VWMn2 (P4/mmm, #123) by ML-r2SCAN => optical reflectivity R at 550 nm 51.2 %
Bi2Ir2RhPb2O14 (Pmma) by ML-r2SCAN => net magnetic moment μ 0.001 Bohr magnetons per atom
CaNiAg2Bi4 (P4mm, #99) by ML-r2SCAN+rVV10 => imaginary part of the dielectric constant due to interband transitions at 3 eV 13.0
Be5FeSi6O18 (P-1, #2) by ML-r2SCAN+U => CB1–CB2 separation within the CBM spin channel 0.07 eV
Hf4Ti2Mn3C3 (C2/c, #15) by ML-r2SCAN => cohesive energy per atom with spin-orbit coupling (SOC) 6.10 eV/atom
Pr3Tl2BS3 (Pnma, #62) by ML-r2SCAN => elastic stiffness C13 35 GPa
MgSn2O5 (Cmcm) by ML-r2SCAN => hole eff. mass (c direction) 1.44 mₑ
CeBiTeSF2 (I-4m2, #119) by ML-r2SCAN+rVV10 and r2SCAN => electron polaron stabilization energy 50 meV
RaCrO4 (P21/c, #14), for T = 300 K by ML-r2SCAN => median lifetime of heat-carrying phonons 4.8 ps
Co3GaY5 (P6/mmm, #191) by ML-r2SCAN => optical reflectivity R at 550 nm 53.4 %
LaMnGa7Pd4 (Pmc21, #26) by ML-r2SCAN => real part of the dielectric function at 633 nm -4.0
SrCaTi9GeO19 (I4mm, #107) by ML-r2SCAN+U => elastic stiffness C33 283 GPa
PdAu2Zn (I-4) by ML-r2SCAN => elastic stiffness C12 137 GPa
Ta4Nb10Ge7Te5S (C2/m, #12) by ML-r2SCAN => imaginary part of the dielectric constant due to interband transitions at 3 eV 15.1
HfTiP2 (P-6m2, #187) by ML-r2SCAN => solar absorptance of an opaque sample 46.2 %
BaBe4Si5Ni6 (P213, #198) by ML-r2SCAN => Q_LSP (−ε′/ε″) at 633 nm 0.03
MnSn(BO3)2 (P-1), at 300 K by ML-r2SCAN+U => lattice heat diffusivity 4.1 mm²/s
Fm-3m Cu(110) on Cc Cu2GeSe3(010) by ML-r2SCAN+rVV10 with HSE06 band edges (remark: this method failed a lab check) => hole Schottky barrier 0.45 eV
Y4Sb3Pt (Pm) by ML-r2SCAN => hydrostatic bulk modulus 73 GPa
Ti3Fe8Ga (R3m, #160) by ML-r2SCAN => log-log slope of magnetic moment versus volume 1.32
SrScPd2 (P4/mmm, #123) by ML-r2SCAN => ħω of the lowest plasmon 10.0 eV
Rh3In2Sn2 (Pmn21, #31) by ML-r2SCAN => smallest principal Drude plasma energy ħω_p 2.48 eV
Pm-3m FeCo(110) on P-62m CaP(10-10) by ML-r2SCAN+rVV10 => closest atomic contact across the interface 2.33 Å
Hf3Cu2Au3 (P-62m, #189) by ML-r2SCAN => luminous transmittance T_lum for a 10 nm thin film 25.1 %